These calculated values have been blurred a little, so none is exact

zinc-blende SiGe, Si vacancy as a nearest neighbour of the Ge vacancy, an ordered alloy; approximate HSE06 (remark: v_Ge–v_Si can rearrange into a lower defect); thermodynamic charge transition level (-1/-2) from the valence band 0.19 eV
monoclinic HfO2 in P21/c, In replacing a Hf atom next to S on the O site; approximate HSE06 (remark: a level of In_Hf–S_O may be missing); binding energy, neutral complex from neutral partners 1.51 eV
anatase TiO2, V_O-H_i complex; approximate HSE06 (remark: the atom fills the vacancy); binding energy (positive if they attract) (v_O(+2) + H_i(+1) + 2 e⁻ → v_O–H_i(+1)) 0.64 eV
2H-AlN, nearest-neighbor pair of a Zn_Al substitution and Ca at an Al site; approximate HSE06; pair binding energy at total charge -1 0.56 eV
α-Al2O3, Ca on the Al sublattice immediately neighbouring the C-on-Al substitution; approximate HSE06; fixed-charge binding energy (q = +1) 1.3 eV
bulk hexagonal BN, N_B-Si_B pair; approximate HSE06 (remark: N_B(+2) may not be converged); pair binding energy for a Fermi level at the valence band's top -0.77 eV
sphalerite (ZnS), complex of Al substituting for Zn and substitutional Al on the Zn sublattice; approximate HSE06; binding energy (attraction positive) for Al_Zn(+1) + Al_Zn(+1) → Al_Zn–Al_Zn(+2) -0.65 eV
beta-Si3N4, one Mg atom in place of a host Si atom directly beside Si substituting for N; approximate HSE06; reaction energy gain for Mg_Si(-2) + Si_N(-1) → Mg_Si–Si_N(-3) -1.39 eV
α-quartz SiO2 in P3221, Mg-on-Si substitution with Zr at a site normally held by Si as its nearest neighbour; approximate HSE06 (remark: Mg_Si–Zr_Si(0) has rearranged away from the named sites; the host may rearrange around Mg_Si–Zr_Si(0); the host may rearrange around Mg_Si(0)); neutral complex dissociation energy 1.99 eV
bixbyite In2O3 in Ia-3, substitutional Hf on the In site immediately neighbouring N at a site normally held by O; approximate HSE06; energy gain upon Hf_In(+1) + N_O(-1) → Hf_In–N_O(0) 0.43 eV
zinc-blende InP, nearest-neighbor pair of magnesium in place of one indium atom and substitutional carbon on the phosphorus sublattice; approximate HSE06 (remark: the host may rearrange around C_P–Mg_In(+2)); binding energy when E_F lies at the valence band's top 0.09 eV
silicon, Zn substituting for Si as a nearest neighbour of one Cu atom in an interstitial position; approximate HSE06; binding energy (positive if they attract) (Fermi level at the valence band's top) 0.64 eV
diamond, single C vacancy and O substituting for C on neighbouring sites; approximate HSE06; binding energy when E_F lies at the valence band's top 4.2 eV
germanium, Si substituting for Ge with As at a site normally held by Ge as its nearest neighbour; approximate HSE06; fixed-charge binding energy for As_Ge(+1) + Si_Ge(0) → As_Ge–Si_Ge(+1) -0.21 eV
monoclinic ZrO2 in P21/c, Si-on-Zr substitution with one Ga atom in place of a host Zr atom as its nearest neighbour; approximate HSE06 (remark: some electrons of Ga_Zr–Si_Zr(-3) may be the host's own; the host may rearrange around Ga_Zr–Si_Zr(-3); some electrons of Si_Zr(-2) may be the host's own); defect-pair binding energy for Ga_Zr(-1) + Si_Zr(-2) → Ga_Zr–Si_Zr(-3) -0.45 eV
Sc2O3, diffusing Mn interstitials carrying total charge +2, bixbyite, unpaired electrons: 5; approximate r2SCAN; long-range migration barrier (in all three dimensions) 0.83 eV
4H-SiC, complex of an empty Si lattice site and P on the C sublattice at nearest-neighbour separation; approximate HSE06 (remark: P_C–v_Si can rearrange into a lower defect); transition level above valence band (-2/-3) 2.97 eV
beta-Ga2O3, complex of C in place of one O atom and a C atom occupying an O site; approximate HSE06 (remark: C_O–C_O(+4) may not be converged; the host may rearrange around C_O–C_O(+4)); binding energy of the pair in charge state +4 2.38 eV
wurtzite GaN in P63mc, Mn substituting for Ga and In substituting for Ga side by side; approximate HSE06; energy released by the reaction In_Ga(0) + Mn_Ga(-1) → In_Ga–Mn_Ga(-1) 0.33 eV
zinc-blende GaAs, complex of substitutional Ga on the As sublattice and N replacing an As atom; approximate HSE06; binding energy associated with Ga_As(+1) + N_As(0) → Ga_As–N_As(+1) 0.21 eV
zinc-blende GaP in F-43m, Ga monovacancy immediately neighbouring one Cd atom in place of a host Ga atom; approximate HSE06 (remark: Cd_Ga–v_Ga can rearrange into a lower defect); -2/-3 ionization level above the VBM 1.11 eV
hafnon (HfSiO4), phosphorus at a silicon site paired with titanium at a hafnium site; approximate HSE06 (remark: P_Si–Ti_Hf(-5) may not be converged; some electrons of P_Si(-3) may be the host's own); stabilization energy of the pair in P_Si(-3) + Ti_Hf(-2) → P_Si–Ti_Hf(-5) -0.69 eV
Si2N2O in Cmc21, N vacancy next to a Si vacancy; approximate HSE06 (remark: v_N–v_Si can rearrange into a lower defect; v_N can rearrange into a lower defect; v_Si can rearrange into a lower defect); energy released by the reaction v_N(+1) + v_Si(-1) → v_N–v_Si(0) 4.53 eV
rhombohedral LaAlO3 in R-3c, N_O-H_i pair; approximate HSE06; binding energy (positive if they attract) (N_O(+4) + H_i(+1) → N_O–H_i(+5)) -0.02 eV
Hf0.5Zr0.5O2 in hafnia's polar orthorhombic form, with Hf and Zr in alternate (001) planes, K_int^+1; approximate r2SCAN; energy barrier for diffusion (excluding formation) (along [0 0 1]) 1.49 eV
TiN in Fm-3m, S_N–V_N pair, rock-salt; approximate r2SCAN; migration barrier (in all three dimensions) 3.68 eV